Estimates, from a fitted model

For each compound: ML-estimated ΔH_f [eV per atom]; ML-estimated highest Raman-active frequency [cm⁻¹]; ML-estimated Debye temperature [K]
LiLaO2, -3.1, 564, 406
barium phosphide [No. 206], -1.2, 235, 189
OsPd3, 0.09, 223, 337
Ba4OF6, -3.9, 373, 265
HfFe2Al, -0.35, 333, 434
Rb3Ru2F9, -2.5, 576, 237
In2Sb3 [No. 136], -0.12, 172, 182
Cl3F7NaPb3Pr, -2.6, 409, 218
YBrS, -2.3, 308, 209
Mn2Rh [No. 139], -0.27, 269, 388
Ca4SmBi3S10 [No. 8], -1.5, 319, 255
Cd2Ge, 0.01, 144, 231
MnCu4B, -0.02, 518, 355
PdBr4, -0.26, 280, 130
Na3ErH10O8, -1.6, 3174, 385
thallium(III) selenide, -0.23, 221, 125